Estimates for ideal, clean interfaces

PdGe(011) (Pnma)/Pd(100) (Fm-3m) by ML-estimated r²SCAN+rVV10 -> work of separation 3.43 J/m²
SrCl2(111) (Fm-3m)/MgO2H2(0001) (P-3m1) by ML-estimated r²SCAN+rVV10 -> work of separation 0.19 J/m²
P-6m2 LiPd(10-10) on Im-3m Mo(100) by ML-estimated r²SCAN+rVV10 -> work of separation 3.54 J/m²
Ba4Sb2O(001) (I4/mmm)/Bi2SiO5(100) (Cmc21) by ML-estimated r²SCAN+rVV10 -> work of separation 1.46 J/m²
TiPtSn(110) (F-43m)/PbCl2(100) (Pnma) by ML-estimated r²SCAN+rVV10 -> work of separation 1.12 J/m²
Ta4AlC3(0001) (P63/mmc)/Ni3N(0001) (P6322) by ML-estimated r²SCAN+rVV10 -> work of separation 5.28 J/m²
RbErO2(10-14) (R-3m)/K2SiF6(110) (Fm-3m) by ML-estimated r²SCAN+rVV10 -> work of separation 0.42 J/m²
Al(111) (Fm-3m)/Mg2Sn(111) (Fm-3m) by ML-estimated r²SCAN+rVV10 (remark: this method failed a lab check: work of separation) -> work of separation 0.93 J/m²
SrMnO3(100) (Pm-3m)/TmOI(001) (P4/nmm) by ML-estimated r²SCAN+rVV10 -> work of separation 0.52 J/m²
IrGe(011) (Pnma)/ZrTe(10-11) (P-6m2) by ML-estimated r²SCAN+rVV10 -> work of separation 2.8 J/m²
ZrC(100) (Fm-3m)/Cs2P3(111) (Fmmm) by ML-estimated r²SCAN+rVV10 (remark: this method failed a lab check: work of separation) -> work of separation 0.46 J/m²
Hf(0001) (P63/mmc)/Ti(10-10) (P63/mmc) by ML-estimated r²SCAN+rVV10 -> work of separation 4.03 J/m²
Cmcm Pd3S(001) on Pm-3m Ba3SnO(100) by ML-estimated r²SCAN+rVV10 -> work of separation 2.46 J/m²
Bi(0001)/Ti-terminated 211 MAX-structured Ti2SnC(0001) by ML-estimated r²SCAN+rVV10 (remark: this method has passed no lab check, and failed one on pairs that react) -> work of separation 1.83 J/m²
RuAl(110) (Pm-3m)/PtGeSe(010) (Pca21) by ML-estimated r²SCAN+rVV10 (remark: this method failed a lab check: work of separation) -> work of separation 1.93 J/m²
BaTiO3(100) (P4mm)/CsPbBr3(110) (Pm-3m) by ML-estimated r²SCAN+rVV10 -> work of separation 0.3 J/m²
Ga(010)/caesium chloride-structured RuSi(110) by ML-estimated r²SCAN+rVV10 (remark: this method has passed no lab check, and failed one on pairs that react) -> work of separation 2.4 J/m²
PdCu3(111) (Pm-3m)/MoP(0001) (P-6m2) by ML-estimated r²SCAN+rVV10 -> work of separation 4.02 J/m²
P4/mmm Ba2Nb5O9(001) on P4/mbm RbAlF4(001) by ML-estimated r²SCAN+rVV10 (remark: this method failed a lab check: work of separation) -> work of separation 0.26 J/m²
Pm-3m LaSn3(100) on Fm-3m NdSe(100) by ML-estimated r²SCAN+rVV10 -> work of separation 1.24 J/m²
Ce(001) on SiO2(001) (α-cristobalite structure) by ML-estimated r²SCAN+rVV10 (remark: this method failed a lab check: a work of adhesion's change between two substrates) -> work of separation 2.88 J/m²
Pd4Se(001) (P-421c)/LuS(100) (Fm-3m) by ML-estimated r²SCAN+rVV10 -> work of separation 3.3 J/m²
InNbO4(010) (P2/c)/Sr2Si(100) (Pnma) by ML-estimated r²SCAN+rVV10 -> work of separation 1.44 J/m²
P-3m1 TiS2(0001) on Fm-3m SrF2(111) by ML-estimated r²SCAN+rVV10 -> work of separation 0.28 J/m²
TiRe(110) (Pm-3m)/Mo5Ge3(110) (I4/mcm) by ML-estimated r²SCAN+rVV10 -> work of separation 4.9 J/m²
ThSe(100) (Fm-3m)/Os(10-10) (P63/mmc) by ML-estimated r²SCAN+rVV10 -> work of separation 3.74 J/m²
C(0001) (P63/mmc)/NbFeSb(110) (F-43m) by ML-estimated r²SCAN+rVV10 (remark: this method failed a lab check: work of separation) -> work of separation 0.33 J/m²
I4/mmm Ba2SnO4(001) on F-43m YNiBi(100) by ML-estimated r²SCAN+rVV10 -> work of separation 0.78 J/m²
F-43m ZnSe(110) on P21/m TiS3(10-1) by ML-estimated r²SCAN+rVV10 -> work of separation 0.27 J/m²
Ta2Si(101) (I4/mcm)/Co2FeAl(100) (Fm-3m) by ML-estimated r²SCAN+rVV10 -> work of separation 4.53 J/m²
TiSb2(110) (I4/mcm)/Hf3Si2(110) (P4/mbm) by ML-estimated r²SCAN+rVV10 -> work of separation 3.04 J/m²
PrMg(110) (Pm-3m)/K2Te(110) (Fm-3m) by ML-estimated r²SCAN+rVV10 (remark: this method failed a lab check: work of separation) -> work of separation 0.61 J/m²